At the ML-r2SCAN with HSE06 band edges level, a Pm_Ga center in GaF3 (gallium fluoride) (space group Cmcm) (in the growth that favours it most) (remark: further charges may be stable) shows a formation energy with Fermi level in mid gap of 1.90 eV. According to ML-r2SCAN, the Os-Ni-Rh compound OsNi5Rh4 (space group C2/m) has a formation energy of 0.06 eV/atom. At the ML-r2SCAN+rVV10 with HSE06 band edges level, a H_i center in GaS (gallium sulfide) (space group P6_3/mmc) (in the growth that favours it most) (remark: further charges may be stable) shows a formation energy with Fermi level in mid gap of 1.93 eV. According to ML-r2SCAN, BaZnOS (space group Cmcm) has an electronic permittivity of 4.78. At the ML-r2SCAN+rVV10 level, the (101) surface of Zn16IrOs7O32 (space group Imma) shows an ionization energy of 4.52 eV. At the ML-HSE06 + SOC level, Si1−xGex (x = 0.8125)/In0.125Al0.125Ga0.75Sb, pseudomorphic on InAs(001) (remark: this method failed a lab check) shows a hole barrier from the first layer into the second of 0.12 eV. At the ML-r2SCAN+rVV10 level, the (0001) surface plane of SrTi8S16 (strontium titanium sulfide) (space group P-3m1) shows a work function of 3.06 eV. According to ML-r2SCAN+rVV10, Ga4Ge16Bi5Te13(111) (space group P2_1/m) has a surface energy of 0.54 J/m2. At the ML-r2SCAN+rVV10 level, Rb2SiO3(001) (space group P2_1/c) shows a surface energy of 0.42 J/m2. According to ML-HSE06 + SOC, GaAs1−xSbx (x = 0.5)/InxGa1−xP (x = 0.9375), pseudomorphic on In0.5Ga0.5As(001) (remark: this method failed a lab check) has an electron barrier from the first layer into the second of -0.17 eV. According to ML-r2SCAN+rVV10, Si-Al-B-O-N glass (cation ratio Si:Al:B = 66:21:13, N/(N+O) = 0.47) (remark: a learned potential made the glass) has a Young's modulus of 151 GPa. According to ML-r2SCAN+rVV10, Bi2Sn2Se5 (space group P-3m1) has a mean lattice thermal conductivity with one isotope of each element at 300 K by the Boltzmann equation in r2SCAN of 1.27 W/(m K). At the ML-r2SCAN level, the (113) surface of La3MgSn12 (space group P4/mmm) shows a work function of 3.79 eV. At the ML-r2SCAN level, the Si (001)/TiRu interface shows an interface energy of 0.98 J/m². At the ML-r2SCAN+U and HSE06 level, BiInO3 (space group P2/m) shows an electronic permittivity of 5.04. According to ML-r2SCAN, the (011) surface of CaTa6Ni4Au (space group P1) has a work function of 3.71 eV. At the ML-r2SCAN level, a V_O (q = 0) center in K2Ca2Si2O7 (space group P-31m) (O-rich) shows a formation energy of 6.31 eV. At the ML-r2SCAN+rVV10 level, double-layer SrI2O4 (remark: this method failed a lab check) shows a work of separation of 0.457 J/m². According to ML-HSE06, Al on Si's site in SiO2 (space group C2/c) (remark: further charges may be stable) has a transition level above valence band (0/-1) of 1.36 eV. According to ML-r2SCAN with hybrid band edges, amorphous Er0.6Ta0.4O1.9 on top of 4H-SiC (remark: a learned potential made the glass; this method failed a lab check; 4f levels left out) has an electron barrier of 0.31 eV. According to ML-r2SCAN, Rb2NaAuF6 (rubidium sodium gold fluoride) (space group Fm-3m) (at 300 K) has an isotopically pure lattice thermal conductivity of 1.15 W/(m K). According to ML-r2SCAN, the Pd-Pt-Cu compound Pd3PtCu4 (space group P4/mmm) has a bulk modulus of 183 GPa. According to ML-r2SCAN with HSE06 band edges, a Sm dopant on a Mg site in columbite magnesium niobate (at the allowed chemical potentials that minimize its formation energy) (remark: further charges may be stable) has a formation energy with Fermi level in mid gap of -0.21 eV. According to ML-r2SCAN+U, LiNb2(PO4)3 (space group Pnma) has a hole mass of 6.6 m_e.